# Surrogate-model predictions (not first-principles results)

According to ML-r2SCAN, Bi2NiTi (P4/nmm) has a reflectivity (650 nm) of 57.7 %.

According to ML-r2SCAN, Ag6Pd2Zn (C2/m) has a reflectivity (650 nm) of 72.9 %.

At the ML-r2SCAN level, Mn2Ca3SiAs (Pbam) shows a reflectivity (650 nm) of 41.9 %.

According to ML-r2SCAN+rVV10, Ir2Ba2GeSi (P4mm) has a reflectivity (650 nm) of 42.1 %.

At the ML-r2SCAN+rVV10 level, Tl3Se (P4/mmm) shows a reflectivity (650 nm) of 48.2 %.

According to ML-r2SCAN, Mg2Ru5Pd (I4/mmm) has a reflectivity (650 nm) of 72.1 %.

At the ML-r2SCAN level, AgPdP4 (P2_1/c) shows a reflectivity (650 nm) of 45.9 %.

At the ML-r2SCAN level, TcAu2Sc2 (P-3m1) shows a reflectivity (650 nm) of 54.1 %.

According to ML-r2SCAN, Ga9Ni2Ba3 (Immm) has a reflectivity (650 nm) of 55.3 %.

According to ML-r2SCAN, MgCuMn2 (R3m) has a reflectivity (650 nm) of 56.8 %.

According to ML-r2SCAN, SnIn2Zn2 (P4/mbm) has a reflectivity (650 nm) of 89.8 %.

According to ML-r2SCAN, SnNi2Ti2Sb (R3m) has a reflectivity (650 nm) of 48.7 %.

According to ML-r2SCAN, CeNi2Zn (P63/mmc) has a reflectivity (650 nm) of 58.0 %.

At the ML-r2SCAN level, PtCuSb (F-43m) shows a reflectivity (650 nm) of 74.1 %.

At the ML-r2SCAN level, Ir4CrBa3 (P4/mmm) shows a reflectivity (650 nm) of 50.9 %.

According to ML-r2SCAN, SnCuPdAu (F-43m) has a reflectivity (650 nm) of 61.4 %.

At the ML-r2SCAN level, Al8Hf32CaGe7C16 (R-3m) shows a reflectivity (650 nm) of 50.5 %.

At the ML-r2SCAN level, SnRu4Sr5 (P4/mmm) shows a reflectivity (650 nm) of 57.2 %.

At the ML-r2SCAN level, Zr4SnSiC2 (P-6m2) shows a reflectivity (650 nm) of 50.2 %.

At the ML-r2SCAN level, HfCa2Zn2 (Amm2) shows a reflectivity (650 nm) of 61.3 %.

According to ML-r2SCAN, TiZrON (R3m) has a reflectivity (650 nm) of 65.3 %.

At the ML-r2SCAN+U+rVV10 level, NaAg2MnCl6 (P1) shows a reflectivity (650 nm) of 9.3 %.

At the ML-r2SCAN level, Pd5Sn6CuZnLa4 (R3m) shows a reflectivity (650 nm) of 51.0 %.

According to ML-r2SCAN, Pt5P (P-1) has a reflectivity (650 nm) of 62.7 %.

At the ML-r2SCAN level, Ti5Si3C (P63/mcm) shows a reflectivity (650 nm) of 50.5 %.

According to ML-r2SCAN, Ge3AlO (Cmcm) has a reflectivity (650 nm) of 41.5 %.

According to ML-r2SCAN, Pd6BaSi2 (P4/mmm) has a reflectivity (650 nm) of 58.4 %.

According to ML-r2SCAN, Mg23Sr6Ge (Fm-3m) has a reflectivity (650 nm) of 74.7 %.

At the ML-r2SCAN level, In4Pd4Ga5 (I4/m) shows a reflectivity (650 nm) of 72.1 %.

According to ML-r2SCAN, Ga3ZrSc4 (I4/mmm) has a reflectivity (650 nm) of 55.9 %.

At the ML-r2SCAN level, Ru4RhSr10O20 (I4/m) shows a reflectivity (650 nm) of 20.9 %.

At the ML-r2SCAN level, AgZrNd (Cmcm) shows a reflectivity (650 nm) of 57.8 %.